Q: What does an ML model of a learned potential give for amorphous As55Si5Te27Se13?
A: The mass density (ρ) is 4.8 g/cc.

Task: estimate the ML-r2SCAN meta-GGA result for the (113) face of Mg3Ti4ZnGa4N12 [Amm2].
Answer: valence band maximum below the vacuum level 4.7 eV

Q: What does ML-r2SCAN+rVV10 with HSE06 band edges give for the cubic Cu3VS4(100)/trigonal SiO2(10-10) heterojunction?
A: The valence band lineup (Cu3VS4 measured from SiO2) is 3.3 eV.

Task: estimate the ML-r2SCAN meta-GGA result for the (11-20) surface of Sr3ZrSc2Ti2Ge [P3m1].
Answer: surface energy 0.7 J/m²

Q: What does ML-r2SCAN+rVV10 give for P-3m1 Pr2O2Se(0001) on Fm-3m PtIn2(110) (remark: this method failed a lab check)?
A: The ideal work of separation is 0.8 J/m².

Task: estimate the ML-r2SCAN meta-GGA result for the (0001) face of La18VCo6Pt6Au4 [R-3m].
Answer: work function 2.8 eV

Task: estimate the ML-r2SCAN meta-GGA result for YPd5In2 [I4/mmm].
Answer: bulk modulus 135 GPa

Task: estimate the ML-r2SCAN meta-GGA result for a dilute Zr dopant in Al [I4/mmm].
Answer: enthalpy of solution from the pure element -1.4 eV